Rough figures, taken from calculations and perturbed at random.

Within approximate HSE, the migration barrier (along [0 1 0]) for lanthanum diffusing interstitially in β-gallium(III) oxide (#12, q = +3) (remark: r2SCAN's barrier changed by +0.32 eV from the smaller supercell to the larger, so it may not be converged in the cell's size; In r2SCAN a form with the displaced host atom further from the guest, or the host further rearranged, lies up to 0.8 eV below the lowest compact form; The r2SCAN search in 90 sites also met a path whose top is at only about 1.1 eV) comes to 1.7 eV.
For VPd3 on InGaAs2(001) (remark: this method failed its lab check), approximate r2SCAN with HSE06 band edges gives the hole barrier as 0.87 eV.
In the case of the bismuth oxybromide/Sb2Te2Se vdW heterojunction, the electron barrier from the lower sheet into the upper from approximate r2SCAN+rVV10 with HSE06 band edges is -0.39 eV.
System: Ca on Zr's site next to interstitial H in monoclinic ZrO2 (P21/c); functional: approximate HSE; binding energy (positive if they attract) (Ca_Zr(-2) + H_i(+1) → Ca_Zr–H_i(-1)): about 0.5 eV.
Result for the WSi2N4/tin disulfide vdW heterojunction (remark: this method failed a lab check: barrier for holes), approximate r2SCAN+rVV10 with HSE06 band edges level, hole barrier from the lower sheet into the upper: -1.64 eV.
Property: energy relative to the main interface site (in place of Si, in the first atomic layer of Si); system: the Si0.75Ge0.25/Si(110) heterostructure with an interfacial Ge or Si atom replaced by Sb (1.19·10¹⁴ at./cm²) (remark: the alloy is an ordered stand-in); approximate HSE value: 0.06 eV.
